Machine-learning estimates for known or invented materials (not first-principles results):

crystal  space group  method  E_form [eV atom⁻¹]
Hg2Bi2Se5  P21  ML-r²SCAN+rVV10  -0.32
GeSnO3  P21/c  ML-HSE06  -1.51
Gd4HgW2O12  R-3m  ML-r²SCAN+U  -2.98
Cu3CdSbS5  P63/mmc  ML-r²SCAN+rVV10  -0.29